Machine-learning estimates (not calculations).

crystal  symmetry  system  functional  remark  result
Ga1 In4 P5  P21  -  ML-DFT (r2SCAN)  -  shear modulus 38.1 GPa
Ca1 O6 W2(100) surface  P42/mnm  -  ML-DFT (r2SCAN)  -  surface energy γ 0.97 J m⁻²
matlockite-type NdOCl(001)/monoclinic HfS3(001) interface  -  -  ML-r2SCAN+rVV10  this method failed a lab check  W_sep 0.27 J m⁻²
a-Si56C28B16 (ρ = 2.222 g/cm³)  -  -  ML-DFT (r2SCAN)  a learned potential made the glass  εs 16.2
La1 O6 Sc1 W1  P-31c  -  ML-hybrid DFT (HSE06)  -  estimated bandgap 4.80 eV
SrAlOsO6  P312  -  ML-hybrid DFT (HSE06)  -  estimated bandgap 1.40 eV
In1 K3 Nd4 Te8  R-3m  -  ML-r2SCAN+rVV10  -  shear modulus 19.2 GPa
Sb4 Se1 Sn5  R-3m  -  ML-r2SCAN+rVV10  -  shear modulus 29.5 GPa
As1 Hf1 Ir1(110) surface  F-43m  -  ML-DFT (r2SCAN)  -  surface energy γ 1.87 J m⁻²
RaRe2O6  Cmmm  -  ML-DFT (r2SCAN)  -  shear modulus 76 GPa
amorphous 67SiO2-15CaO-11ZnO-7ZrO2 (mol%)  -  -  ML-r2SCAN+rVV10  a learned potential made the glass  formation energy per atom -2.98 eV per atom
GaN(000-1)–CoZn13 interface  -  -  ML-DFT (r2SCAN)  -  interface energy 1.25 J m⁻²
amorphous 39.1Sc2O3-43.8SiO2-17.2La2O3 (mol%)  -  -  ML-DFT (r2SCAN)  a learned potential made the glass  estimated band gap including tail states 4.29 eV
Br4 In1 K3  I4/mmm  -  ML-r2SCAN+rVV10  -  estimated bandgap 2.65 eV
a-SiO2/a-HfO2 (oxide layer: 50% Te + 50% V)  -  -  ML-DFT (r2SCAN)  a learned potential made the glass; this method failed a lab check; the HfO2 is largely crystalline  Vt shift -0.665 V
Be3 Cr1 Mo1 O9  P4122  magnesium-on-chromium substitution  ML-DD-RSH-CAM  further charges may be stable  transition level ε(-/0) measured from the VBM 3.03 eV
a-SiO2/a-HfO2 (oxide layer: 75% Lu + 25% In)  -  -  ML-DFT (r2SCAN)  a learned potential made the glass; this method failed a lab check; the HfO2 is largely crystalline  Vt shift -0.193 V
amorphous Sn85Ga8In7 oxide  -  -  ML-r2SCAN+rVV10  a learned potential made the glass  ρ 6.53 g/cm3
In0.8125Al0.1875As0.6875P0.3125/GaAsSb (Sb fraction 0.8125) on GaSb(001)  -  -  ML-HSE06 + spin-orbit coupling  this method failed a lab check  conduction-band edge of the second layer above that of the first layer 0.28 eV
Ge1 Hf1 O4  Cmcm  -  ML-DFT (r2SCAN)  -  shear modulus 62 GPa
Co8Zn7CrS16  P-4  neutral S vacancy, S-rich  ML-DFT (r2SCAN)  -  formation energy 3.70 eV
Lu1 Mg1 Rb1 S3(110) surface  Cmcm  -  ML-r2SCAN+rVV10  -  surface energy γ 0.58 J m⁻²
Ag3 In2 Pt3  Pmmm  -  ML-DFT (r2SCAN)  -  ωp 5.64 eV
Ge1 Hf1 Na2 O5  R-3m  -  ML-DFT (r2SCAN)  -  estimated bandgap 3.85 eV
C1 In1 Nb2  R-3m  -  ML-DFT (r2SCAN)  -  bulk modulus 163 GPa
Al2 Ru4 Sr1(105) surface  I4/mmm  -  ML-DFT (r2SCAN)  -  vacuum work function 3.37 eV
O19 Sr7 W4  P-1  -  ML-DFT (r2SCAN)  without LO-TO splitting  highest optical phonon frequency at Γ 892 1/cm
Lu2 N3 Nb5(105) surface  I4mm  -  ML-RPBE  -  N adsorption energy (RPBE) -2.64 eV
Tl2 Yb1(21-32) surface  P6/mmm  -  ML-DFT (r2SCAN)  -  vacuum work function 3.53 eV
O4 Y2  P42/ncm  -  ML-hybrid DFT (HSE06)  -  high-frequency relative permittivity 3.64
Na1 O2  Pnma  -  ML-r2SCAN+U  -  bulk modulus 33.1 GPa
RbTlGaAlS4  C2/c  -  ML-DFT (r2SCAN)  -  static k value 15.8